ML estimates (not calculations).

ML-r2SCAN+U and HSE06 run on triclinic Mn3TeO8 (#1) finished: low-frequency dielectric constant = 14.2
ML-r2SCANh run on orthorhombic GdMnSbO6 (#36) finished: low-frequency dielectric constant = 14.4
ML-r2SCANh run on tetragonal ZnGa2SnP4 (#82) finished: low-frequency dielectric constant = 11.5
ML-r²SCAN run on rhombohedral ThHf5N8 (#160) finished: low-frequency dielectric constant = 40.8
ML-r²SCAN run on Gd2BeB2O7 (P-421m) finished: low-frequency dielectric constant = 11.9
ML-r2SCAN and r2SCAN+rVV10 run on CaAl2Si2Ag2S9 (P21/c) finished: low-frequency dielectric constant = 9.1
ML-HSE run on Rh6WO12 (R-3) finished: low-frequency dielectric constant = 19.0
ML-GGA-PBEsol run on cubic N2Sn2O7 (#227) finished: low-frequency dielectric constant = 20.7
ML-r²SCAN run on YRhO3 (Pnma) finished: low-frequency dielectric constant = 17.5
ML-r²SCAN run on hexagonal Ba3InCl3F6 (#176) finished: low-frequency dielectric constant = 9.0
ML-r2SCAN and r2SCAN+rVV10 run on TlSnF3 (P-1) finished: low-frequency dielectric constant = 16.1
ML-r²SCAN run on monoclinic Ti6Zn8SO19 (#9) finished: low-frequency dielectric constant = 27.2
ML-r²SCAN run on triclinic Tl7Ga8Pb7F43 (#1) finished: low-frequency dielectric constant = 20.0
ML-HSE run on monoclinic ZrSbO3N (#14) finished: low-frequency dielectric constant = 21.7
ML-r²SCAN run on monoclinic GeCN3H6I3 (#14) finished: low-frequency dielectric constant = 7.5
ML-r2SCANh run on Ca2RhVO6 (P21/c) finished: low-frequency dielectric constant = 58.4
ML-r²SCAN run on triclinic Ba3MgCa2W2O12 (#1) finished: low-frequency dielectric constant = 24.8
ML-r2SCAN+U, with HSE06's ε∞ run on cubic InTaO3 (#227) finished: low-frequency dielectric constant = 123
ML-r2SCAN, with HSE06's ε∞ run on IrSi7O16 (C2) finished: low-frequency dielectric constant = 4.45
ML-r2SCAN and r2SCAN+rVV10 run on triclinic ScAlCdAg2Se5 (#2) finished: low-frequency dielectric constant = 12.7
ML-r²SCAN run on tetragonal In8GaBAs10 (#119) finished: low-frequency dielectric constant = 16.3
ML-r2SCAN+U and HSE06 run on orthorhombic MgCoGeO4 (#74) finished: low-frequency dielectric constant = 8.8
ML-r²SCAN run on orthorhombic Cd2ZnSe3 (#36) finished: low-frequency dielectric constant = 9.8
ML-HSE run on orthorhombic Ca2Sn3Se8 (#66) finished: low-frequency dielectric constant = 13.1